compound, space group, theory, Δn(589 nm)
C6H14N4O8S2, Cc, ML-r²SCAN+rVV10 shifted to the HSE06 gap, 0.166
Al2Ga6Se6Te11Zn9, "Cc, monoclinic", "an ML model of an independent-particle absorption spectrum (r²SCAN+rVV10, shifted to HSE06's gap)", 0.163